Estimates for ideal, clean interfaces

[ML-r2SCAN+rVV10] P4_2/mnm V8N(100) deposited on Pa-3 PtAs2(110) (remark: this method failed a lab check: work of separation): work per unit area to separate the interface into two free surfaces = 4.12 J/m^2
[ML-r2SCAN+rVV10] Fm-3m KF(100) deposited on Fm-3m PbSe(110): work per unit area to separate the interface into two free surfaces = 0.27 J/m^2
[ML-r2SCAN+rVV10] Immm V3B4(112) on C2/m In2Ge2O7(111) (remark: this method failed a lab check: work of separation): work per unit area to separate the interface into two free surfaces = 2.16 J/m^2
[ML-r2SCAN+rVV10] Fddd TiSi2(010) on F-43m InP(110) (remark: this method failed a lab check: work of separation): work per unit area to separate the interface into two free surfaces = 1.48 J/m^2
[ML-r2SCAN+rVV10] Pm-3m LaPd3(110) deposited on Cmcm YSi(111): work per unit area to separate the interface into two free surfaces = 2.9 J/m^2
[ML-r2SCAN+rVV10] Pa-3 MgSe2(100) deposited on Fm-3m KBr(100): work per unit area to separate the interface into two free surfaces = 0.35 J/m^2
[ML-r2SCAN+rVV10] Im-3m Na(100) deposited on P-3m1 SrZn2As2(10-11) (remark: this method failed a lab check: work of separation): work per unit area to separate the interface into two free surfaces = 0.53 J/m^2
[ML-r2SCAN+rVV10] Pm-3m BaNbO3(100) on Fdd2 Y3Ge5(001): work per unit area to separate the interface into two free surfaces = 1.83 J/m^2
[ML-r2SCAN+rVV10] P2_1/m MoTe2(001) deposited on P6_3mc CuI(10-10) (remark: this method failed a lab check: work of separation): work per unit area to separate the interface into two free surfaces = 0.19 J/m^2
[ML-r2SCAN+rVV10] I4/mcm CoSn2(110) on Pnma BaI2(001) (remark: this method failed a lab check: work of separation): work per unit area to separate the interface into two free surfaces = 0.51 J/m^2
[ML-r2SCAN+rVV10] Pm-3m RuAl(100) deposited on Pnma Co2Si(001): work per unit area to separate the interface into two free surfaces = 4.85 J/m^2
[ML-r2SCAN+rVV10] I-42d MgGeAs2(110) deposited on Fm-3m Mg2Sn(111): work per unit area to separate the interface into two free surfaces = 0.81 J/m^2
[ML-r2SCAN+rVV10] Fd-3m LaPt2(110) deposited on P6_3/mmc MoS2(0001) (remark: this method failed a lab check: work of separation): work per unit area to separate the interface into two free surfaces = 1.11 J/m^2
[ML-r2SCAN+rVV10] Li(110)/VN(110) (rock salt type) (remark: this method has passed no lab check, and failed one on pairs that react): reversible work per unit area to separate the interface into two free surfaces = 2.48 J/m^2
[ML-r2SCAN+rVV10] Pm-3m YB6(111) deposited on P6_222 TaGe2(0001): work per unit area to separate the interface into two free surfaces = 2.43 J/m^2
[ML-r2SCAN+rVV10] Fm-3m Co2MnSi(110) on P4/mmm MnAl(001): work per unit area to separate the interface into two free surfaces = 3.96 J/m^2
[ML-r2SCAN+rVV10] Pnma MoGe2(100) deposited on P6_3/mmc Sr(10-10): work per unit area to separate the interface into two free surfaces = 2.14 J/m^2
[ML-r2SCAN+rVV10] P6/mmm YSi2(10-11) deposited on F-43m TbNiSb(110) (remark: this method failed a lab check: work of separation): work per unit area to separate the interface into two free surfaces = 1.79 J/m^2
[ML-r2SCAN+rVV10] Li(110)/Nb2C(0001) (anti-CdI2 type) (remark: this method has passed no lab check, and failed one on pairs that react): reversible work per unit area to separate the interface into two free surfaces = 2.29 J/m^2
[ML-r2SCAN+rVV10] P-6m2 LiPd(10-10) deposited on P6/mmm ThIr5(10-10): work per unit area to separate the interface into two free surfaces = 3.4 J/m^2
[ML-r2SCAN+rVV10] Pm-3m VTc(110) deposited on Fm-3m Th(111): work per unit area to separate the interface into two free surfaces = 3.68 J/m^2
[ML-r2SCAN+rVV10] Cmcm FeAl6(111) on Fm-3m Pt(111): work per unit area to separate the interface into two free surfaces = 4.74 J/m^2
[ML-r2SCAN+rVV10] P2_13 RhSi(111) deposited on P-3m1 PtSe2(0001): work per unit area to separate the interface into two free surfaces = 1.79 J/m^2
[ML-r2SCAN+rVV10] Fddd TiSi2(010) deposited on I4/mmm TiAl3(112): work per unit area to separate the interface into two free surfaces = 2.85 J/m^2